Surrogate-model predictions

Formula; Symmetry; Case; Functional; Migration barrier [eV]
3C-carborundum; -; vacancy-assisted diffusion of substitutional Co on Si sites, neutral; ML-predicted DFT-r2SCAN; 4.23
ZnO; P63mc; La migration by the vacancy mechanism, wurtzite, on Zn's site, paired with a vacancy of Zn, charge -1; estimated DFT-r2SCAN; 1.66
β-gallia; -; vacancy-assisted diffusion of substitutional Ta on Ga sites, -3 charge state; ML-DFT-r2SCAN; 2.43
rhombohedral lithium metatantalate; -; B_i migration, -1 charge state; ML-estimated DFT-r2SCAN; 1.29
wurtzite beryllia; -; vacancy-assisted diffusion of substitutional Te on O sites, +2 charge state; estimated DFT-r2SCAN; 4.15
fluorite-type calcium difluoride; -; Co_i migration, +3 charge state; surrogate DFT-HSE06; 2.35
cadmium(II) telluride; -; Pd_i migration, +2 charge state; ML-DFT-HSE06; 0.63
β-trisilicon tetranitride; -; C_i migration, neutral; ML-predicted DFT-r2SCAN; 1.11
zinc-blende boron nitride; -; Pd_i migration, +2 charge state; surrogate DFT-r2SCAN; 2.21
SnO2; P42/mnm; C migration by the interstitial mechanism, rutile, charge 0; surrogate DFT-HSE06; 1.64
TiN; Fm-3m; Sr migration by the vacancy mechanism, rock-salt, on N's site, paired with a vacancy of N; ML-predicted DFT-r2SCAN; 3.3
zinc(II) selenide; -; vacancy-assisted diffusion of substitutional Fe on Zn sites, +1 charge state; ML-predicted DFT-HSE06; 1.71